Values estimated by a neural network for real and hypothetical materials (not first-principles results):

orthorhombic Fr4SrTcRuO7 (space group Pnc2), (010) facet | ML-r2SCAN | surface energy γ 0.26 J m-2
Mn3BMg2 (space group P21/c), (100) surface | ML-r2SCAN | surface energy γ 1.28 J m-2
orthorhombic ZrB3 (space group Pmma), B and Zr on each other's sites, charge: 0 | ML-r2SCAN | E_f (close antisite pair) 8.94 eV
Pm-3m ZrRh3(110) on P-3m1 SrMg2Sb2(0001) | ML-r2SCAN+rVV10 with HSE06 band edges (remark: this method failed a lab check) | E_c − E_F at the interface 0.59 eV
orthorhombic ScNpO4 (space group P21212) | ML-r2SCAN | static ε_r 24.3
monoclinic Ga3P6H33C8N10 (space group Pm) | ML-r2SCAN+rVV10 | average electron effective mass 1.32 m_e
glassy W50B31Ta19 | ML-r2SCAN (remark: a learned potential made the glass) | energy of formation 0.00 eV per atom
Cu8Fe (space group I4/mmm), Cu and Fe on each other's sites, charge: 0 | ML-r2SCAN | E_f (close antisite pair) -0.15 eV
monoclinic AgGaBr4 (space group P21/c), (010) facet | ML-r2SCAN+rVV10 | surface energy γ 0.14 J m-2
monoclinic Sr3Ga2As4 (space group C2/c), substitutional Si on the Ga site, in the growth that favours it most | ML-r2SCAN with HSE06 band edges (remark: further charges may be stable) | formation energy with the Fermi level at midgap 0.68 eV
tetragonal Zr6NbCo3Mo14 (space group I-4m2), (100) facet | ML-r2SCAN | workfunction 4.04 eV
orthorhombic La3Th3Si4 (space group Amm2) | ML-r2SCAN | plasma frequency 2.14 eV
Sr2Cu4Ge3Si (space group P-4m2) | ML-r2SCAN | predicted band gap 0.00 eV
LiLa2In4Ag (space group R3m) | ML-r2SCAN | plasma frequency 1.77 eV
VN/O-terminated diamond(110) Schottky junction | ML-r2SCAN with HSE06 band edges (remark: this method failed a lab check) | E_c − E_F at the interface 3.53 eV
CoAl(110) deposited on V-terminated V3Si(111) | ML-r2SCAN+rVV10 (remark: this method failed a lab check) | interfacial cleavage energy 3.84 J m-2
Ag3SnBa4 (space group I-42m), (100) surface | ML-r2SCAN | workfunction 2.40 eV
triclinic Ga8SiGe3S4 (space group P-1) | ML-HSE06 with spin-orbit coupling where it matters, averaged at 300 K, over all directions | avg. m_h* at the HSE06 level 0.50 m_e
tetragonal KCaAsO4·8H2O (space group I41md) | ML-r2SCAN | hole eff. mass 18.8 m_e
cubic TiIrPdCu (space group F-43m), (211) facet | ML-r2SCAN | surface energy γ 2.20 J m-2
Sb70S16Te14 glass | ML-r2SCAN+rVV10 (remark: a learned potential made the glass) | energy of formation 0.03 eV per atom
Cu2ZnSiTe4(001) grown on Ca2Ta2O7(100) | ML-r2SCAN+rVV10 with HSE06 band edges | VBO (Cu2ZnSiTe4 relative to Ca2Ta2O7) 1.69 eV
Hf in Ag at 700 K | ML-r2SCAN | free energy of grain boundary segregation -0.08 eV
triclinic Cs14Li7AgP7S29 (space group P-1), (10-2) facet | an ML model of the study of adsorption in HSE06 (starting from r2SCAN+rVV10's structures) | HSE06 adsorption energy of OH 0.71 eV
BeAl2Ge2Sb4 (space group Cc) | ML-r2SCAN+rVV10 | predicted band gap 0.44 eV
Ag5Zn5Al2 (space group C2/m) | ML-r2SCAN | plasma frequency 7.07 eV
orthorhombic BaGaF5 (space group P212121), substitutional O on the F site | ML-r2SCAN with HSE06 band edges (remark: further charges may be stable) | trap level E_t − E_v (+/0) 1.78 eV
cubic Au2HfNa (space group Fm-3m), (331) facet | ML-r2SCAN | surface energy γ 0.91 J m-2
In0.5Ga0.5As/In0.3125Al0.6875As0.25Sb0.75 on In0.625Al0.375Sb(001) | ML-HSE06 + SOC (remark: this method failed a lab check) | VBO (In0.5Ga0.5As relative to In0.3125Al0.6875As0.25Sb0.75) 0.10 eV
La0.5Y0.5ScO3/PbTiO3 on PbHf0.25Sn0.75O3(001) | an ML model of a dielectric-dependent hybrid + SOC (remark: this method failed a lab check) | CBO (PbTiO3 relative to La0.5Y0.5ScO3) -2.73 eV
RaSr2CoO5 (space group P21) | ML-r2SCAN+U and HSE06 | static ε_r 16.4
BaPt2Zn4 (space group P42/mnm) | ML-r2SCAN | plasma frequency 4.95 eV